Estimates, from a fitted model

# ML-estimated indentation hardness [HV]; ML-estimated characteristic Debye temperature [K]; ML-estimated thermal conductivity κ [W/(m K)]
Ti7Fe | 400, 370, 10.1